# Estimates from a network trained on simulations for materials that may not exist

When Pd9In2Sr in P4/mmm is calculated with ML-r²SCAN, the formation energy E_f calculated with spin–orbit coupling (SOC) is -0.45 eV per atom.
We ran ML-r²SCAN on SrSc5 in Cm and found that its universal anisotropy index A^U is 0.202.
We ran ML-r²SCAN on Au2Be2Pt in C2/c and found that its density of states at the Fermi level is 0.254 per eV per atom.
When R-3m CaCN2(01-12) on I41/a BaAu2O4(100) is calculated with ML-r2SCAN+rVV10, the interfacial dipole shift is -1.14 eV.
We ran ML-r²SCAN on CaF6Mg2 in P-31m and found that its linear pressure coefficient of Eg is 70 meV/GPa.
When YMg2Cr3S8 in C2/m (at 300 K) is calculated with ML-r²SCAN, the median relaxation time of heat-carrying phonons is 29.4 ps.
We ran ML-r²SCAN on N6Re3Sn in Cmc21 and found that its cohesive energy is 5.51 eV per atom.
We ran ML-r²SCAN on Mg4Ta8Cu2SnGe in P2221 and found that its bulk resistivity times mean free path along the axis where the product is largest is 32.7 ×10⁻¹⁶ Ω m².